1. junction between SiGe (3.125% Ge) and silicon, pseudomorphic on Ge(001): ML-HSE06 with spin–orbit coupling (remark: this method failed a lab check) conduction band offset (second layer relative to the first layer) 0.0 eV
2. rhenium(0001)/V-terminated SrVO3(001) stack: ML-r²SCAN+rVV10 (remark: this method failed a lab check) interfacial work of separation 2.5 J m⁻²
3. tricobalt tetraselenide (Co3Se4) in Fd-3m: ML-r2SCAN (remark: without LO-TO splitting) highest phonon wavenumber at q = 0 (without LO–TO splitting) 290 1/cm
4. titanium trialuminide on top of aluminum arsenide (001): ML-r2SCAN interfacial energy σ 1.1 J m⁻²
5. orthorhombic strontium pyrotantalate (010)/cubic strontium sulfide (100) heterointerface, lattice match 2: ML-r²SCAN+rVV10 with HSE06 band edges valence band offset (film relative to the substrate) -2.3 eV
6. Mg5Sb4Zn in I2_12_12_1: ML-HSE06 with spin-orbit coupling estimated energy band gap 0.8 eV
7. AlH7Sr2 in C2/c: ML-r2SCAN formation energy per atom -0.5 eV per atom
8. BeCdTe2 in P4/m: ML-r2SCAN estimated energy band gap 2.0 eV
9. Ga2HfTa3 in Fmm2: ML-r2SCAN formation energy per atom -0.4 eV per atom
10. GeNaTe4Tl in I-4, Ge vacancy defect (Vac_{Ge}): ML-r²SCAN+rVV10 with HSE06 band edges (remark: further charges may be stable) charge-state transition level (0/1−) referenced to the VBM 0.9 eV
11. VMo2Ir3 in Pmmm: ML-r2SCAN unscreened plasma frequency 6.6 eV
12. CdCs3F5 in I4/mcm, (110) slab, from the bulk band edges: ML-HSE06 ionization potential (IP) 6.7 eV
13. Ag2GeMgS4 in P-42m, (001) slab: ML-r²SCAN+rVV10 ionization potential (IP) 5.3 eV
14. Mo7Ti in R-3m, (21-34) slab: ML-r²SCAN+rVV10 vacuum work function 4.0 eV
15. Cu3Au(111)/beryllium oxide (11−20) stack: ML-r²SCAN+rVV10 with HSE06 band edges Schottky barrier height for electrons 5.3 eV
16. Ag2I3Rb in Pnma: ML-HSE06 estimated energy band gap 3.3 eV